Approximate values from a learned model:

With ML-r2SCAN+rVV10 shifted to the HSE06 gap, we obtain for Ce(HAsO3)2 (P-3m1) a n (E ∥ c, λ = 589 nm) of 1.9.
Calculations on MgAl3SiP5 (P21) with ML-r2SCAN shifted to the HSE06 gap yield a n (E ∥ c, λ = 589 nm) of 3.0.
With ML-r2SCAN+rVV10 shifted to the HSE06 gap, we obtain for RhSI (P3m1) a n (E ∥ c, λ = 589 nm) of 3.7.
With ML-r2SCAN shifted to the HSE06 gap + SOC, we obtain for La4SnS7 (P-3m1) a n (E ∥ c, λ = 589 nm) of 3.0.
With ML-r2SCAN shifted to the HSE06 gap + SOC, we obtain for CsAg2TlI6 (R3) a n (E ∥ c, λ = 589 nm) of 2.2.
With ML-r2SCAN+rVV10 shifted to the HSE06 gap, we obtain for In2AlAsP2 (C2/c) a n (E ∥ c, λ = 589 nm) of 3.5.
With ML-r2SCAN+rVV10 shifted to the HSE06 gap, we obtain for CuCl2PS4 (I222) a n (E ∥ c, λ = 589 nm) of 2.1.
Calculations on LiCu2TaS4 (P-4) with ML-r2SCAN shifted to the HSE06 gap yield a n (E ∥ c, λ = 589 nm) of 2.4.
With ML-r2SCAN+rVV10 shifted to the HSE06 gap, we obtain for CuFe2MnSe4 (Cm) a n (E ∥ c, λ = 589 nm) of 3.5.
With ML-r2SCAN+U shifted to the HSE06 gap, we obtain for Hf2ZrWO8 (Cmmm) a n (E ∥ c, λ = 589 nm) of 2.3.
With ML-r2SCAN shifted to the HSE06 gap, we obtain for K2Hg3Se4 (Pbca) a n (E ∥ c, λ = 589 nm) of 2.9.
Calculations on Na3Bi25IrO43 (P3121) with ML-r2SCAN shifted to the HSE06 gap yield a n (E ∥ c, λ = 589 nm) of 2.5.
Calculations on Ba2LaScTe5 (R-3m) with ML-r2SCAN+rVV10 shifted to the HSE06 gap yield a n (E ∥ c, λ = 589 nm) of 3.2.
Calculations on CsTa14Cu15Mo7S43 (R32) with ML-r2SCAN shifted to the HSE06 gap yield a n (E ∥ c, λ = 589 nm) of 3.4.
With ML-r2SCAN+rVV10 shifted to the HSE06 gap, we obtain for RbGdBeS3 (Cmcm) a n (E ∥ c, λ = 589 nm) of 2.2.
With ML-r2SCAN+rVV10 shifted to the HSE06 gap, we obtain for Na2RbLuAs2 (Ibam) a n (E ∥ c, λ = 589 nm) of 3.0.